Compound  Space group  Method  Heat of formation [eV/atom]
Ba2NdN2  Immm  ML-HSE06  -0.70